Estimated by a model fitted to DFT

ML-estimated r2SCAN+rVV10 run on Na(110) on In2O3(01−12) (corundum structure) (remark: this method failed a lab check: a work of adhesion's change between two substrates) finished: work of separation = 1.32 J/m²
ML-estimated r2SCAN+rVV10 run on cubic CoAl(100) grown on cubic TaN(100) finished: work of separation = 4.25 J/m²